Estimates, from a fitted model

# ML-estimated microhardness [GPa]; ML-estimated Debye temperature Θ_D [K]; ML-estimated enthalpy of formation [eV/atom]; ML-estimated thermal conductivity [W/(cm K)]
Ca(Co2B)6: 14.4 552 -0.28 0.19
potassium yttrium oxide (KYO2): 4.02 463 -3.09 0.066
intermetallic ZrCu5Sn2: 4.21 307 -0.25 0.26
MgSb2: 2.08 208 -0.27 0.033
intermetallic Nb6Co7: 13.5 397 -0.18 0.10
terbium antimonide (Tb5Sb3) (#193): 3.10 225 -1.14 0.046
intermetallic Al5Co: 5.8 516 -0.29 0.23
Li6Mg5Si4: 3.39 556 -0.32 0.032
hafnium niobium boride (Hf0.51Nb0.49B2): 18.9 757 -0.94 1.0
intermetallic Li19Zr15: 1.32 293 0.02 0.17
Ti1.08Nb0.9Cr3.819V0.201: 8.8 471 -0.04 0.29
In2RuSi (F-43m): 5.0 292 -0.25 0.09
titanium niobium aluminum silicide (Ti4.536Nb0.504Al0.52Si2.44): 13.2 553 -0.74 0.13
Sc2IrPd5O: 4.76 285 -1.08 0.17
Ti3SiSn2: 7.5 409 -0.57 0.045
holmium rhodium oxide (HoRh3O): 5.7 302 -1.20 0.16
niobium chromium indium carbide (NbCrInC) (#164): 4.72 409 -0.29 0.14
AlC3H9: 1.53 328 -0.14 0.038
Fe0.1Ga0.9TaO4: 11.0 504 -2.71 0.041
intermetallic CaNi6: 4.10 412 -0.14 0.45
barium neodymium germanide (Ba8Nd4Ge42): 3.05 250 -0.43 0.050
tantalum vanadium silicide (Ta0.44V0.56Si): 13.0 491 -0.52 0.15
scandium manganese zinc oxide (Sc2MnZnO6): 10.8 548 -2.88 0.030
titanium niobium carbide (Ti0.17Nb0.83C) (#225): 30.5 811 -0.78 0.39